These calculated values have been blurred a little, so none is exact

| Formula | Symmetry | System | Method | Eb for EF = Ev + Eg/2 (positive means attraction) [eV] |
|---|---|---|---|---|
| β-gallium sesquioxide | C2/m | C-Zr pair (C_O–Zr_Ga) | approximate HSE06 | -1.31 |